Estimates from a network trained on simulations for materials that may not exist (not first-principles results)

Calculations on FeCoN (P-62m) with ML-r2SCAN meta-GGA (remark: without LO-TO splitting) yield a highest Γ-point phonon frequency of 600 cm-1.

With ML-r2SCAN meta-GGA, we obtain for B<sub>5</sub>O<sub>15</sub>Pr<sub>2</sub>WY (Pmn2<sub>1</sub>, orthorhombic) (remark: without LO-TO splitting) a highest Γ-point phonon frequency of 1442 cm-1.

Calculations on C<sub>5</sub>OZr<sub>6</sub> (C2/m, monoclinic) with ML-r2SCAN meta-GGA (remark: without LO-TO splitting) yield a highest Γ-point phonon frequency of 640 cm-1.

Calculations on SnTe2H6 (C2/m) with ML-r2SCAN+rVV10 (remark: without LO-TO splitting) yield a highest Γ-point phonon frequency of 2950 cm-1.

Calculations on H<sub>6</sub>N<sub>4</sub>O<sub>6</sub>S<sub>2</sub> (P2<sub>1</sub>/c, monoclinic) with ML-r2SCAN+rVV10 (remark: without LO-TO splitting) yield a highest Γ-point phonon frequency of 3573 cm-1.

With ML-r2SCAN+U, we obtain for LaNiNpO<sub>6</sub> (P-31c, trigonal) (remark: without LO-TO splitting) a highest Γ-point phonon frequency of 709 cm-1.

Calculations on MoP2 (Cmc21) with ML-r2SCAN meta-GGA (remark: without LO-TO splitting) yield a highest Γ-point phonon frequency of 503 cm-1.

With ML-r2SCAN meta-GGA, we obtain for CuDyS<sub>2</sub> (Pnma, orthorhombic) (remark: without LO-TO splitting) a highest Γ-point phonon frequency of 366 cm-1.

With ML-r2SCAN+rVV10, we obtain for GeLi<sub>2</sub>RaS<sub>4</sub> (I-42m, tetragonal) (remark: without LO-TO splitting) a highest Γ-point phonon frequency of 399 cm-1.

With ML-r2SCAN meta-GGA, we obtain for Ba<sub>3</sub>O<sub>18</sub>P<sub>4</sub>Sb<sub>2</sub> (P4/nmm, tetragonal) (remark: without LO-TO splitting) a highest Γ-point phonon frequency of 1200 cm-1.

With ML-r2SCAN meta-GGA, we obtain for Gd4SiO8 (Pnma) (remark: without LO-TO splitting) a highest Γ-point phonon frequency of 927 cm-1.

With ML-r2SCAN meta-GGA, we obtain for Ru<sub>5</sub>Si<sub>3</sub> (P4/mmm, tetragonal) (remark: without LO-TO splitting) a highest Γ-point phonon frequency of 397 cm-1.